Within ML-r²SCAN, without spin-orbit coupling, over all directions, triclinic Tl$_5$La$_5$Se$_6$O$_4$ (P1) is found to have an effective mass of electrons of 0.93 m₀. Within ML-r2SCAN meta-GGA, orthorhombic cesium strontium fluoride (Cs$_2$SrF$_4$) (Pbam) is found to have an effective mass of electrons of 0.50 m₀. Within ML-r²SCAN+rVV10, triclinic C$_{14}$H$_{14}$F$_2$N$_2$NiO$_{10}$S$_2$ (P$\bar{1}$) is found to have an effective mass of electrons of 8.9 m₀. Within ML-r2SCAN meta-GGA, triclinic yttrium gallium aluminum oxide (Y$_8$GaAl$_7$O$_{24}$) (P$\bar{1}$) is found to have an effective mass of electrons of 1.29 m₀. monoclinic LaBi$_2$AsO$_6$ (C2/c) was studied in ML-r²SCAN+U, where its effective mass of electrons equals 0.97 m₀. monoclinic C$_{12}$N$_2$F$_{10}$ (C2/c) was studied in ML-r²SCAN+rVV10, where its effective mass of electrons equals 3.4 m₀. Within ML-r²SCAN+rVV10, triclinic C$_{11}$H$_{12}$ClFN$_2$O$_2$ (P$\bar{1}$) is found to have an effective mass of electrons of 6.8 m₀. rhombohedral barium magnesium aluminum fluoride (BaMg$_3$AlF$_{11}$) (R$\bar{3}$) was studied in ML-r²SCAN+U, where its effective mass of electrons equals 0.52 m₀. Within ML-r2SCAN meta-GGA, monoclinic EuPO$_2$Cl (P2$_1$/m) is found to have an effective mass of electrons of 1.28 m₀. Within ML-r2SCAN meta-GGA, orthorhombic YNd$_2$SbO$_7$ (Imma) is found to have an effective mass of electrons of 0.52 m₀. Within ML-r²SCAN+rVV10, monoclinic In$_2$CdCa$_3$I$_8$Br$_6$ (P2) is found to have an effective mass of electrons of 0.67 m₀. Within ML-r²SCAN+rVV10, tetragonal Ba$_5$Sb$_3$F (I4/mcm) is found to have an effective mass of electrons of 0.60 m₀. Within ML-r²SCAN+rVV10, tetragonal LaCsGeSe$_4$ (P4mm) is found to have an effective mass of electrons of 0.67 m₀. Within ML-r²SCAN+rVV10, monoclinic rubidium sodium yttrium bromide (Rb$_2$NaYBr$_6$) (P2$_1$/c) is found to have an effective mass of electrons of 5.4 m₀. monoclinic C$_{14}$H$_{10}$N$_2$S (C2/c) was studied in ML-r²SCAN+rVV10, where its effective mass of electrons equals 5.0 m₀. CdBeS2 (P-4m2) was studied in ML-r2SCAN meta-GGA, where its effective mass of electrons equals 0.273 m₀. Within ML-HSE06 with spin-orbit coupling where it matters, over all directions, trigonal thorium hafnium oxide (Th$_2$HfO$_6$) (P$\bar{3}$m1) is found to have an effective mass of electrons of 1.40 m₀. monoclinic SnCdAg$_2$Se$_3$S (Cm) was studied in ML-r2SCAN meta-GGA, where its effective mass of electrons equals 0.085 m₀. KNa6Ga2Te8Cl23 (Cm) was studied in ML-r²SCAN+rVV10, where its effective mass of electrons equals 2.9 m₀. Within ML-r²SCAN+rVV10, tetragonal Ti$_5$Cu$_9$Te$_{15}$Au$_6$I$_5$ (I4/m) is found to have an effective mass of electrons of 1.45 m₀. Within ML-r²SCAN+rVV10, tetragonal NaClO$_2$ (P4$_2$/ncm) is found to have an effective mass of electrons of 1.01 m₀. monoclinic radium lutetium fluoride (RaLu$_2$F$_8$) (C2/m) was studied in ML-r2SCAN meta-GGA, where its effective mass of electrons equals 0.54 m₀. Within ML-r2SCAN meta-GGA, Zn4TeW3F24 (Pmm2) is found to have an effective mass of electrons of 9.9 m₀. Within ML-r²SCAN, without spin-orbit coupling, over all directions, hexagonal lanthanum indate (LaInO$_3$) (P6$_3$cm) is found to have an effective mass of electrons of 0.42 m₀. Within ML-r2SCAN meta-GGA, monoclinic Ga$_2$Cu$_3$NiGe$_2$IrO$_{11}$ (Pm) is found to have an effective mass of electrons of 0.50 m₀. Within ML-r2SCAN meta-GGA, monoclinic lanthanum tin fluoride (La$_2$SnF$_8$) (C2/m) is found to have an effective mass of electrons of 3.2 m₀. orthorhombic calcium strontium sulfide (CaSr$_3$S$_4$) (Cmmm) was studied in ML-r²SCAN+rVV10, where its effective mass of electrons equals 0.42 m₀. Within ML-r²SCAN+rVV10, without spin-orbit coupling, over all directions, triclinic Bi$_2$ZnAlLiSe$_6$ (P$\bar{1}$) is found to have an effective mass of electrons of 0.41 m₀. Within ML-r²SCAN+rVV10, N30H34 (P-1) is found to have an effective mass of electrons of 8.3 m₀. Within ML-r2SCAN meta-GGA, monoclinic cesium thallium calcium oxide (CsTlCaO$_3$) (C2/c) is found to have an effective mass of electrons of 0.45 m₀. monoclinic rubidium strontium tungsten oxide (RbSr$_2$WO$_5$) (P2$_1$/m) was studied in ML-r2SCAN meta-GGA, where its effective mass of electrons equals 1.90 m₀. Within ML-r²SCAN+rVV10, orthorhombic arsenic pentafluoride (AsF$_5$) (Pmmn) is found to have an effective mass of electrons of 0.92 m₀.